README: all listed values are machine-learned estimates of what the stated method would give and should not be cited as calculations or measurements. Some random noise has been added.

Q: What is the surrogate HSE06 pairing energy (isolated neutral defects minus neutral pair, positive if bound) for the 1NN complex of Ni substituting for Si with Pd at an interstitial site in SiGe, ordered as zinc blende (the real alloy is random)? A: 2.1 eV.
Result for interstitial S at the buried interface of ScRu-covered Si(001) (remark: an idealized interface), surrogate r2SCAN level, bulk-to-interface transfer energy (dopant energy at the best interface site minus that in the semiconductor): -3.02 eV.
What does surrogate r2SCAN+rVV10 give for the work of separation (relaxed, with the impurity staying on whichever surface gives the lower energy) of CuPd(110) deposited over H at a dose of 7.4e14 cm^-2 on rhombohedral perovskite-type LaAlO3(10-14) (remark: this method failed a lab check: a work of adhesion's change between two substrates)? 1.31 J/m².
Next is IrO2(101) (rutile structure) coated with Cu(111), with 8.2 atoms/nm² of Cl at the boundary (remark: not checked against measurements), where surrogate r2SCAN puts the separation energy per unit area (after relaxation, impurity kept on the side that minimizes the energy) at 0.4 J/m².
Based on surrogate r2SCAN+rVV10, the film-substrate work of separation (including relaxation, with the impurity remaining on the surface where it is more stable) for the Pt(111)/CaF2(111) (fluorite structure) boundary decorated with B at 0.62 monolayer coverage (remark: this method failed a lab check: a work of adhesion's change between two substrates) is estimated at 0.81 J/m2.
In this work, the interstitial trapping energy (energy before capture minus energy after, neutral charge states throughout) for interstitial Li held at a vacant site bordered by one Se in substitutional positions in germanium at the surrogate HSE06 level is 1.6 eV.
Question: For the CaSi/Ge(001) heterointerface hosting substitutional C (remark: an idealized interface), what is the solute segregation energy (energy with the dopant at its preferred interface site less that with it in the semiconductor) in surrogate r2SCAN? Answer: -0.5 eV.
Estimated bulk-to-interface transfer energy (dopant energy at the best interface site minus that in the semiconductor) for Hf at an interstitial site placed at the Pt3Ga (relaxed from COD 1523390)-on-Si(001) interface (remark: an idealized interface) (surrogate r2SCAN): about -3.39 eV.
Within surrogate HSE06, the neutral-pair binding energy for a substitutional Ge atom directly beside Ag on a host lattice site in Si (Fd-3m) comes to -0.42 eV.
The surrogate HSE06 result for the binding energy (energy released when two neutral defects form a neutral pair) of the S_N substitutional defect directly beside the Au-on-B substitution in BN (F-43m) is about 3.59 eV.
For the segregation energy (dopant energy at the best interface site minus that inside the semiconductor) for the amorphous Al0.9Mg0.1O1.45/SiGe(001) interface with a single Sb atom replacing Si (remark: an idealized interface; a learned potential made the glass), the surrogate r2SCAN value is -0.24 eV.
Property: bulk-to-interface transfer energy (dopant energy at the best interface site minus that in the semiconductor); system: amorphous Al0.6Nd0.4O1.5 on Si(001) with interstitial H at the interface (remark: an idealized interface; a learned potential made the glass); surrogate r2SCAN value: -1.3 eV.
Q: What is the surrogate HSE06 binding energy for the Se-on-As substitution paired with the F_i defect at nearest-neighbour distance in GaAs (F-43m) (remark: all defects neutral)? A: about 1.74 eV.
The energy of segregation (dopant at the optimal interface site minus dopant in the semiconductor) obtained with surrogate r2SCAN for the Be_Si substitutional defect at the ScAl3/Si(110) interface (remark: an idealized interface) is -2.46 eV.
When B at a site normally held by Si at the buried interface of VGe2 (CrSi2 type)-covered Si(001) (remark: an idealized interface) is treated with surrogate r2SCAN, the segregation energy is about -0.6 eV.
